Machine-learning estimates (not first-principles results):

At the ML-r2SCAN+rVV10 level, Ga2TeS2 in I41md (at 300 K) shows a median phonon scattering time for heat-carrying modes of 67 ps.
At the ML-r2SCAN meta-GGA level, BeORb₂Te in No. 136 (at 300 K) shows a median phonon scattering time for heat-carrying modes of 4.9 ps.
According to ML-r2SCAN meta-GGA, Na2Sc2B2TeO10 in P21/c (at 300 K) has a median phonon scattering time for heat-carrying modes of 6.6 ps.
According to ML-r2SCAN+rVV10, ordered ZnBr₁.₇₅Cl₀.₂₅ in No. 2 (at 300 K) has a median phonon scattering time for heat-carrying modes of 8.1 ps.
According to ML-r2SCAN meta-GGA, AsBa₂F₄Sn in No. 5 (at 300 K) has a median phonon scattering time for heat-carrying modes of 7.7 ps.
According to ML-r2SCAN+rVV10, CrS₃Si in No. 148 (at 300 K) has a median phonon scattering time for heat-carrying modes of 28.6 ps.
At the ML-r2SCAN meta-GGA level, CN₂Pr₂S₄Si in No. 2 (at 300 K) shows a median phonon scattering time for heat-carrying modes of 9.5 ps.
At the ML-r2SCAN meta-GGA level, Ba₃Ca₆Cu₈F₃₈Sr₂ in No. 1 (at 300 K) shows a median phonon scattering time for heat-carrying modes of 4.5 ps.
At the ML-r2SCAN meta-GGA level, Cu₂MnSSiTe₃ in No. 8 (at 300 K) shows a median phonon scattering time for heat-carrying modes of 44 ps.
According to ML-r2SCAN+U, VCr4W5O18 in P-4 (at 300 K) has a median phonon scattering time for heat-carrying modes of 26.8 ps.
At the ML-r2SCAN meta-GGA level, CaO₆Ru₂ in No. 162 (at 300 K) shows a median phonon scattering time for heat-carrying modes of 8.5 ps.
At the ML-r2SCAN meta-GGA level, Pr2SiO4(GeN2) in P-1 (at 300 K) shows a median phonon scattering time for heat-carrying modes of 8.3 ps.